Surrogate-model predictions

When a single Li atom replacing Al and the N interstitial side by side in wurtzite AlN (space group P63mc) is calculated with ML-estimated HSE06 (remark: shallow levels aren't counted), the energy of the 0/-1 transition below the conduction band bottom is 3.64 eV.

We ran ML-predicted HSE06 on the first-neighbour pair formed by the V_Si defect and Sc substituting for Si in β-Si3N4 (space group P63/m) (remark: shallow levels aren't counted) and found that its distance of the -4/-5 level below the conduction band is 1.93 eV.

We ran surrogate HSE06 on Nb substituting for In immediately neighbouring B on the In sublattice in bixbyite In2O3 (remark: shallow levels aren't counted) and found that its +3/+2 level below the conduction band minimum is 2.45 eV.

We ran ML-predicted DFT-HSE06 on a substitutional Bi atom next to vanadium in an interstitial position in diamond cubic Si (space group Fd-3m) (remark: shallow levels aren't counted) and found that its (+/0) charge transition level below the CBM is 0.33 eV.

When B on Hf's site next to Mg on Hf's site in monoclinic HfO2 is calculated with ML-predicted HSE06 (remark: shallow levels aren't counted), the distance of the +1/0 level below the conduction band is 4.92 eV.

When K at a site normally held by Ga in the first coordination shell of one Li atom in place of a host Zn atom in crystalline InGaZnO4, with Ga and Zn ordered in rows is calculated with estimated HSE06 (remark: shallow levels aren't counted), the 0/-1 level below the conduction band minimum is 1.95 eV.

We ran ML-estimated HSE06 on a complex of Be at a Ce site and P replacing an O atom in fluorite CeO2 (remark: shallow levels aren't counted) and found that its charge transition level (-1/-3) below the conduction band minimum is 0.88 eV.

We ran ML-estimated HSE06 on Li at a site normally held by Ga in the first coordination shell of one Cl atom in an interstitial position in wurtzite GaN (remark: shallow levels aren't counted) and found that its distance of the +1/0 level below the conduction band is 2.73 eV.

When a complex of a single Sc atom replacing Hf and Sc substituting for Zr at nearest-neighbour separation in Hf0.5Zr0.5O2 in hafnia's polar orthorhombic form, with Hf and Zr in alternate (001) planes is calculated with ML-HSE06 (remark: shallow levels aren't counted), the depth of the 0/-2 level below the CBM is 4.37 eV.

When C on O's site next to Cu on Ga's site in β-Ga2O3 is calculated with estimated HSE06 (remark: shallow levels aren't counted), the depth of the +4/+3 level below the CBM is 2.35 eV.